compound & symmetry & case & functional & remark & result \\
\hline
tetragonal Zn$_{7}$Ag$_{2}$Hg$_{7}$Te$_{9}$ & I4/m, No. 87 & - & ML-r²SCAN & - & bulk modulus 34.3 GPa \\
hexagonal Tm(10$\bar{1}$0) contact on orthorhombic CaTiO$_{3}$(100) & - & - & ML-r²SCAN+rVV10 with HSE06 band edges & this method failed a lab check; 4f levels left out & electron barrier 0.12 eV \\
tetragonal BeAl$_{2}$Te$_{4}$ & I$\bar{4}$, No. 82 & neutral tellurium vacancy defect (Vac$_{\mathrm{Te}}$), Te-rich & ML-r²SCAN+rVV10 & - & formation energy 2.99 eV \\
largely disordered LuTi on amorphous Al2O3 & - & - & ML-r²SCAN & a learned potential made the glass; this method failed a lab check & effective work function 3.29 eV \\
Cs4ZnSnSb2S2 & Pccm & temperature: 300 & ML-r²SCAN & - & mean lattice thermal conductivity with one isotope of each element at 300 K by the Boltzmann equation in r2SCAN 0.59 W/(m K) \\
hexagonal Zn & P6$_{3}$/mmc, No. 194 & tin dissolved at low concentration & ML-r²SCAN & - & heat of solution from its element 0.80 eV \\
CuGa3As2Te2 & P-4m2 & Si on Ga's site & ML-DD-RSH-CAM & further charges may be stable & transition level above valence band (+1/0) 1.09 eV \\
NbB/GaP(001) Schottky junction & - & - & ML-r²SCAN & - & interface energy 1.33 J/m² \\